Properties predicted by machine learning for materials that may not exist (not first-principles results).

* SbN2Se2 (C2/m): ML-r²SCAN ω_p 2.40 eV
* Li4IrOGa2 (R3m), (01-12)-oriented surface: ML-r²SCAN E_surf 0.80 J/m^2
* Pb2GaNbO6 (Fm-3m), (100) surface: ML-r²SCAN E_surf 0.85 J/m^2
* lithium aluminum disulfide (I-42d), S-site vacancy: ML-r²SCAN+rVV10 with HSE06 band edges (remark: further charges may be stable) E(1-/0) - E_VBM 4.30 eV
* amorphous Fe60Sr40 oxynitride with 17% N: ML-r²SCAN+rVV10 (remark: a learned potential made the glass) mass density 4.76 g/cm³
* Sn/Si1−xGex (x = 0.6875) heterojunction, strained to Si0.25Ge0.75 (001): ML-HSE06 + SOC (remark: this method failed a lab check) conduction band offset of Si0.3125Ge0.6875 with respect to Sn -0.04 eV
* Ca2Sn3O8 (P63mc): ML-r²SCAN static dielectric constant κ 9.2
* Fe (110)/W2C (101) interface: ML-r²SCAN+rVV10 (remark: this method failed a lab check) ideal work of separation 4.41 J/m^2
* CsHgSbTe3 (Cmc21), (041)-oriented surface: ML-r²SCAN E_surf 0.18 J/m^2
* cubic ZnSe2 (100) on orthorhombic Si2N2O (100): ML-r²SCAN+rVV10 with HSE06 band edges valence band offset of ZnSe2 with respect to Si2N2O 2.26 eV
* barium yttrium tantalate (P21/c): ML-r²SCAN r2SCAN high-frequency relative permittivity 4.28
* BeIn10GeSbP11 (Cm), (131)-oriented surface: ML-r²SCAN+rVV10 E_surf 0.78 J/m^2
* glassy As16Bi20Te45Se19: ML-r²SCAN with HSE06's shift (remark: a learned potential made the glass; this method failed a lab check) estimated Tauc gap 0.87 eV
* NiBi2 contact on Ge (100): ML-r²SCAN interfacial energy per unit area (γ_int) 0.47 J/m^2
* WMoO5 (P-1): ML-r²SCAN+rVV10 bulk modulus B 150 GPa
* Hf4PtGa3 (Pmm2): ML-r²SCAN bulk modulus B 144 GPa